Values estimated by a neural network for real and hypothetical materials (not simulated directly).

[ML-DFT (r2SCAN)] Fe3Pt [Pm-3n], (111) surface: work function = 4.2 eV
[an ML model of a learned potential] amorphous Ga₁₀As₉₀: density = 4.6 g/cm³
[ML-r2SCAN+rVV10 with HSE06 band edges] Rh(111) on ZrO2(001) (baddeleyite structure): electron barrier = 1.8 eV
[ML-DFT (r2SCAN)] tetragonal CuSc₂O₄ [P4/nmm]: shear modulus = 64 GPa
[ML-GW (G0W0 from r2SCAN)] tetragonal MgSnAs₂ [I-42d]: estimated band gap = 1.4 eV
[ML-r2SCAN+rVV10] MoNF₃ bilayer (remark: this method failed a lab check): work of separation = 0.23 J/m²
[an ML model of the study of adsorption in HSE06+D4 (starting from r2SCAN's structures)] hexagonal SmPtIn(10-14) slab [P6₃/mmc]: adsorption energy of S by HSE06+D4 = -2.5 eV
[ML-r2SCAN+rVV10] orthorhombic Sr₄P₂O(001) slab [Pbca]: surface energy = 0.7 J/m²
[ML-r2SCAN+rVV10] amorphous Sb₁₄La₂₀In₁₀Se₅₆ (remark: a learned potential made the glass): density = 5.7 g/cm³
[an ML model of a dielectric-dependent hybrid + SOC] Ca₀.₅Pb₀.₅Zr₀.₅Hf₀.₅O₃/SrHfO₃ interface, pseudomorphic on SrTiO₃(001) (remark: this method failed a lab check): electron barrier from the first layer into the second = 0.4 eV
[ML-DFT (r2SCAN)] triclinic CaLa₄Y₄ [P-1], neutral V_Y, yttrium-rich environment: defect formation energy = 1.4 eV
[ML-r2SCAN+rVV10] LaMg₃(100)/InI(010) (remark: this method failed a lab check): work of separation = 1.0 J/m²
[ML-r2SCAN+rVV10] RbW3Bi3 [P63/m], (21-30) surface: work function = 3.3 eV
[ML-DFT (r2SCAN)] tetragonal Zr₄SiSb [P4/mmm]: estimated band gap = 0.0 eV
[ML-r2SCAN+rVV10] monoclinic AsSO [C2], at T = 300 K: isotopically pure lattice thermal conductivity = 1.5 W/(m K)
[ML-DFT (r2SCAN)] triclinic Cd₅SiRhSe₄S₄ [P-1]: static permittivity = 11